Q: What does ML-r²SCAN give for tetragonal CaLa7In16Ga8 (I4mm)?
A: The volume is 25.6 Å³ per atom.

Task: estimate the ML-HSE06 + spin-orbit coupling result for In0.0625Al0.625Ga0.3125P/In0.125Al0.1875Ga0.6875As on GaAs(001).
Answer: estimated second layer's gap 1.39 eV

Task: estimate the ML-r²SCAN result for Ca2NiGa12 (P4/nbm).
Answer: absorption of a small sphere in water (700 to 1350 nm) 4.53 μm²/μm³

Q: What does ML-r²SCAN give for La2Mg3AgAu3 (R-3m)?
A: The lowest plasmon is 10.4 eV.